Estimates for ideal, clean interfaces

Calculations on the tetragonal Zr2Ni(110)/tetragonal TiAl(001) interface with ML-predicted r²SCAN+rVV10 yield a work of separation of 3.69 J/m2. With ML-predicted r²SCAN+rVV10, we obtain for the cubic Co(111)/trigonal Ti2O(0001) interface a work of separation of 5.47 J/m2. With ML-predicted r²SCAN+rVV10, we obtain for the orthorhombic ZrGe2(010)/orthorhombic In4Se3(010) interface (remark: this method failed a lab check: work of separation) a work of separation of 0.75 J/m2. Calculations on Immm Nb3B4(001) on Pnma NiSi(001) with ML-predicted r²SCAN+rVV10 yield a work of separation of 4.08 J/m2. Calculations on the SnO2(100) (rutile type)/CoAl(110) interface with ML-predicted r²SCAN+rVV10 (remark: this method failed a lab check: a work of adhesion's change between two substrates) yield a work of separation of 2.76 J/m2. Calculations on the ZrO2-terminated BaZrO3(001) (cubic perovskite type)/Li(110) interface with ML-predicted r²SCAN+rVV10 (remark: this method failed a lab check: a work of adhesion's change between two substrates) yield a work of separation of 1.06 J/m2. Calculations on the orthorhombic PtSi(011)/cubic Rb2TeCl6(100) interface with ML-predicted r²SCAN+rVV10 (remark: this method failed a lab check: work of separation) yield a work of separation of 0.46 J/m2. With ML-predicted r²SCAN+rVV10, we obtain for the cubic SrTl(110)/cubic MgPd(100) interface a work of separation of 2.32 J/m2. With ML-predicted r²SCAN+rVV10, we obtain for Pb(111) on WB(110) (α-MoB structure) (remark: this method has passed no lab check, and failed one on pairs that react) a work of separation of 1.53 J/m2. Calculations on the tetragonal CuAl2(110)/rhombohedral GeSb2Te4(0001) interface with ML-predicted r²SCAN+rVV10 (remark: this method failed a lab check: work of separation) yield a work of separation of 0.65 J/m2. Calculations on the B-terminated MoB2(0001) (rhombohedral MoB2 type)/TiN(001) interface with ML-predicted r²SCAN+rVV10 (remark: this method has passed no lab check, and failed one on pairs that react) yield a work of separation of 2.24 J/m2. With ML-predicted r²SCAN+rVV10, we obtain for the cubic Cr(110)/hexagonal Mg(0001) interface a work of separation of 2.6 J/m2. Calculations on R-3m KYS2(10-14) on F-43m ScNiBi(110) with ML-predicted r²SCAN+rVV10 yield a work of separation of 0.76 J/m2. Calculations on the cubic V3Ge(111)/hexagonal CaAgP(0001) interface with ML-predicted r²SCAN+rVV10 (remark: this method failed a lab check: work of separation) yield a work of separation of 1.66 J/m2. Calculations on the hexagonal MoP(10-10)/orthorhombic LaBO3(101) interface with ML-predicted r²SCAN+rVV10 (remark: this method failed a lab check: work of separation) yield a work of separation of 0.66 J/m2. Calculations on the W(110) (Im-3m)/monoclinic LaTaO4(100) interface with ML-predicted r²SCAN+rVV10 (remark: this method failed a lab check: work of separation) yield a work of separation of 1.35 J/m2. Calculations on the orthorhombic Cu3Sn(100)/cubic HfRu(110) interface with ML-predicted r²SCAN+rVV10 yield a work of separation of 3.28 J/m2. Calculations on Pm-3m Sc3InN(100) on P4/nmm HfSiS(001) with ML-predicted r²SCAN+rVV10 yield a work of separation of 1.39 J/m2. Calculations on P63/mmc Tm(10-10) on I4/mcm Mo2B(001) with ML-predicted r²SCAN+rVV10 yield a work of separation of 3.72 J/m2. With ML-predicted r²SCAN+rVV10, we obtain for the cubic HfRu(100)/monoclinic HfZrO4(001) [ferroelectric hafnia (100)] interface (remark: this method failed a lab check: work of separation) a work of separation of 2.83 J/m2. Calculations on the BaSO4(100) (baryte type)/Cu3Au(111) interface with ML-predicted r²SCAN+rVV10 (remark: this method failed a lab check: a work of adhesion's change between two substrates) yield a work of separation of 0.51 J/m2. Calculations on Cmcm BaPd(111) on Fd-3m Si(111) with ML-predicted r²SCAN+rVV10 (remark: this method failed a lab check: work of separation) yield a work of separation of 2.17 J/m2. Calculations on Fm-3m Au(110) on C2/m TaSb2(10-1) with ML-predicted r²SCAN+rVV10 yield a work of separation of 1.55 J/m2. With ML-predicted r²SCAN+rVV10, we obtain for Pm-3m LaPd3(110) on Fm-3m PbF2(111) (remark: this method failed a lab check: work of separation) a work of separation of 1.45 J/m2. Calculations on the hexagonal Be(10-11)/rhombohedral InSe(0001) interface with ML-predicted r²SCAN+rVV10 (remark: this method failed a lab check: work of separation) yield a work of separation of 0.27 J/m2. With ML-predicted r²SCAN+rVV10, we obtain for the TiO2(001) (anatase structure)/Al3Sc(111) interface (remark: this method failed a lab check: a work of adhesion's change between two substrates) a work of separation of 1.57 J/m2. With ML-predicted r²SCAN+rVV10, we obtain for the trigonal Sm2O2S(0001)/tetragonal MgGeP2(100) interface a work of separation of 0.74 J/m2. With ML-predicted r²SCAN+rVV10, we obtain for the tetragonal Mn2Au(001)/trigonal Co2AlSi2(0001) interface a work of separation of 3.5 J/m2. Calculations on the cubic LuPd(110)/trigonal La2O3(0001) interface with ML-predicted r²SCAN+rVV10 (remark: this method failed a lab check: work of separation) yield a work of separation of 1.73 J/m2. With ML-predicted r²SCAN+rVV10, we obtain for F-43m GaAs(111)B on P63mc ZnS(0001)A [4H polytype] a work of separation of 2.17 J/m2. Calculations on the cubic LaMg3(110)/hexagonal Ti2AlC(0001) interface with ML-predicted r²SCAN+rVV10 yield a work of separation of 2.68 J/m2. Calculations on the cubic HoTe(100)/hexagonal NdGa2(0001) interface with ML-predicted r²SCAN+rVV10 yield a work of separation of 1.58 J/m2.